| crystal | symmetry | system | theory | remark | result |
|---|---|---|---|---|---|
| HfAlZrON glass (21.1 at.% Hf, 8.7 at.% Al, 7.9 at.% Zr, 44.9 at.% O and 17.4 at.% N) | - | - | ML-r2SCAN+rVV10 | a learned potential made the glass | Young modulus 159 GPa |
| tetragonal Ni2FeW | I4/mmm | - | ML-r2SCAN | - | intraband plasma frequency 4.28 eV |
| orthorhombic Nb3KO8 | Cmmm | - | ML-r2SCAN | - | rigidity modulus 32.3 GPa |
| monoclinic BaTl4Te7 | C2 | - | ML-GW (G0W0@HSE06) | - | predicted energy band gap 0.97 eV |
| film of crystalline Mo3Ir on ZrO2, with 7 interfacial O atoms per nm² | - | - | ML-r2SCAN | a learned potential made the glass | unrelaxed work of separation 2.77 J m-2 |
| zirconium barium oxide glass (Ba/(Zr+Ba) = 0.34) | - | - | ML-r2SCAN+rVV10 | a learned potential made the glass | Young modulus 82 GPa |
| Im-3m V (110) deposited on Fm-3m PbSe (110), fit 3 | - | - | ML-r2SCAN+rVV10 | this method failed a lab check | work of separation W_sep 2.58 J m-2 |
| film of Ru3Ca on ZrO2 | - | - | ML-r2SCAN | a learned potential made the glass | unrelaxed work of separation 2.70 J m-2 |
| cubic PtNb3 | Pm-3n | (100) facet | ML-r2SCAN | - | γ_surf 2.58 J m-2 |
| rhombohedral ZnTi5N4 | R-3m | Zn–N antisite pair, charge: 0 | ML-r2SCAN | - | E_f (close antisite pair) 4.33 eV |
| P21/m Nb2Se3 (10-1) contact to Cmce Bi2TeO6 (110) | - | - | ML-r2SCAN+rVV10 with HSE06 band edges | this method failed a lab check | electron injection barrier 0.27 eV |
| Pd(111) on Ta-ended TaN(10−11) (tungsten carbide structure) | - | - | ML-r2SCAN+rVV10 | this method failed a lab check | work of separation W_sep 4.99 J m-2 |
| ZnAu2SiTe4 | P-4 | interstitial H | an ML model of the study of a defect (r2SCAN, against HSE06's band edges) | further charges may be stable | energy of formation of the defect with the Fermi energy at the gap centre, in the growth limit that favours it 1.38 eV |
| tetragonal CrLi6O5Br | I-4m2 | (111) facet, from the bulk band edges | ML-HSE06 | - | ionisation energy 5.21 eV |
| FeCo2Al on O-terminated diamond(111) | - | - | ML-r2SCAN with HSE06 band edges | this method failed a lab check | electron injection barrier 3.58 eV |
| triclinic In2CdRa2K2GeP6 | P-1 | - | ML-r2SCAN | without LO-TO splitting | highest-frequency Γ mode without LO–TO splitting 347 cm-1 |